Formula  Symmetry  Functional  Modulus of rigidity (G) [GPa]
Ag1 Fe1 I1 O6 Sb1  P1, #1  ML-r2SCAN+rVV10  25
Nb$_2$Ni$_3$Si Laves phase  -  ML-r²SCAN  120